Surrogate-model predictions

VB(001)/Pd20Te7(01-12) junction / ML-r2SCAN+rVV10 / work of separation per unit area 3.5 J/m2
Nb3Pt(110)/Fe3Al2Si4(010) junction / ML-r2SCAN+rVV10 / work of separation per unit area 4.2 J/m2
Ta3Al2C(110)/SrHg(110) junction / ML-r2SCAN+rVV10 / work of separation per unit area 2.1 J/m2
Pm-3m SrHg(110) on R3m KNO3(11-20) / ML-r2SCAN+rVV10 (remark: this method failed a lab check: work of separation) / work of separation per unit area 0.7 J/m2
I4/mcm Ta2Ni(110) on R-3 CaPdF6(11-20) / ML-r2SCAN+rVV10 (remark: this method failed a lab check: work of separation) / work of separation per unit area 5.5 J/m2
P63/mcm Zr5Ge3(10-10) on P63/mmc Nb2GaC(0001) / ML-r2SCAN+rVV10 / work of separation per unit area 4.3 J/m2
Mo2C(101)/CsS(011) junction / ML-r2SCAN+rVV10 (remark: this method failed a lab check: work of separation) / work of separation per unit area 0.9 J/m2
Ti(0001) on Zr-ended ZrB2(0001) (aluminium diboride structure) / ML-r2SCAN+rVV10 (remark: this method has passed no lab check, and failed one on pairs that react) / interface separation energy 4.3 J/m2
SrTl(110)/PbS(110) junction / ML-r2SCAN+rVV10 (remark: this method failed a lab check: work of separation) / work of separation per unit area 1.2 J/m2
Ni3N(11-21)/AlB2-type YSi2(11-20) junction / ML-r2SCAN+rVV10 / work of separation per unit area 3.3 J/m2
V2GaC(0001)/Nb3Te(111) junction / ML-r2SCAN+rVV10 / work of separation per unit area 4.1 J/m2
WSi2(110)/ZrMo2(111) junction / ML-r2SCAN+rVV10 / work of separation per unit area 5 J/m2
Ir2P(100)/CaO(100) junction / ML-r2SCAN+rVV10 (remark: this method failed a lab check: work of separation) / work of separation per unit area 1.3 J/m2
fcc Co(110)/LuRh2(110) junction / ML-r2SCAN+rVV10 / work of separation per unit area 3.8 J/m2
Pm-3m ThRh3(111) on Pm-3m ZrIr3(111) / ML-r2SCAN+rVV10 / work of separation per unit area 4.8 J/m2
P63/mmc PtSb(10-10) on Pnma SrHfO3(010) / ML-r2SCAN+rVV10 (remark: this method failed a lab check: work of separation) / work of separation per unit area 0.6 J/m2
Pm-3m ZrRu(100) on P-6m2 WC(10-10) / ML-r2SCAN+rVV10 / work of separation per unit area 5.2 J/m2
Ru5Si3(110)/InS(100) junction / ML-r2SCAN+rVV10 (remark: this method failed a lab check: work of separation) / work of separation per unit area 2 J/m2
Co2MnGe(110)/Ta3Al2C(110) junction / ML-r2SCAN+rVV10 / work of separation per unit area 4.2 J/m2
ScPO4(110)/CoF2(101) junction / ML-r2SCAN+rVV10 / work of separation per unit area 1.1 J/m2
CdP2(100)/tetragonal HfO2(100) junction / ML-r2SCAN+rVV10 / work of separation per unit area 1 J/m2
SrHg(110)/Ta2B(001) junction / ML-r2SCAN+rVV10 / work of separation per unit area 2.2 J/m2
C2/m NbTe2(20-1) on Fm-3m K2SiF6(111) / ML-r2SCAN+rVV10 (remark: this method failed a lab check: work of separation) / work of separation per unit area 0.2 J/m2
LaZn(100)/BaAg5(11-21) junction / ML-r2SCAN+rVV10 / work of separation per unit area 1.9 J/m2